Surrogate-model predictions

When Zr_Si bound to a nearest-neighbour Si vacancy carrying total charge -2 in SiC (F-43m) (3C) is calculated with ML-estimated r2SCAN, the migration barrier is 3.83 eV.

We ran surrogate HSE06 on interstitial Sb atoms [-1] in SnO (tetragonal) and found that its long-range migration barrier is 0.75 eV.